{"formula": "monoclinic Ca2YAgHg2O6", "sg": "P2_1/m", "case": "francium-for-calcium substitution", "xc": "an ML model of the study of a defect (r2SCAN, against HSE06's band edges)", "remark": "further charges may be stable", "formation energy of the defect with the Fermi level at mid-gap, under growth conditions that favour it [eV]": 1.65}
{"formula": "FeCo2Si–ZnO(0001) interface", "xc": "ML-r²SCAN", "interfacial energy σ [J/m²]": 2.39}
{"formula": "AlAs0.3125Sb0.6875/Cd0.875Mg0.125S0.8125Te0.1875 on InP(001)", "xc": "ML-HSE06 + spin-orbit coupling", "remark": "this method failed a lab check", "VBO (AlAs0.3125Sb0.6875 relative to Cd0.875Mg0.125S0.8125Te0.1875) [eV]": 1.23}
{"formula": "monoclinic KBPO4F", "sg": "Cc", "xc": "ML-r²SCAN", "bulk modulus B_0 [GPa]": 45.2}
{"formula": "a-Se38Ge30Te27Sb5", "xc": "ML-r2SCAN+rVV10", "remark": "a learned potential made the glass", "material density [g/cm^3]": 4.85}
{"formula": "PbZrO3/Ba0.5Ca0.5TiO3 on SrSnO3(001)", "xc": "an ML model of a dielectric-dependent hybrid + spin-orbit coupling", "remark": "this method failed a lab check", "VBO (PbZrO3 relative to Ba0.5Ca0.5TiO3) [eV]": 0.66}
{"formula": "orthorhombic ZrPtGe(001)/orthorhombic CaB2O4(101) contact", "xc": "ML-r2SCAN+rVV10 with HSE06 band edges", "remark": "this method failed a lab check", "n-type barrier height [eV]": 2.60}
{"formula": "hexagonal LaAu5", "sg": "P6/mmm", "xc": "ML-r²SCAN", "intrinsic resistivity at 300 K [μΩ cm]": 31.3}
{"formula": "monoclinic Pt2MgMnO6", "sg": "P2_1/c", "xc": "ML-r2SCAN+U", "conduction-band effective mass [m₀]": 2.8}
{"formula": "a-S71As19Ge10", "xc": "ML-r2SCAN+rVV10", "remark": "a learned potential made the glass", "formation energy per atom [eV per atom]": -0.10}
{"formula": "Cu5In2", "sg": "C2/m", "xc": "ML-r²SCAN", "predicted energy gap [eV]": 0.00}
{"formula": "Mg(0001) on HfN(001) (rock salt structure)", "xc": "ML-r2SCAN+rVV10", "remark": "this method failed a lab check", "work of separation (WoS) [J/m²]": 1.50}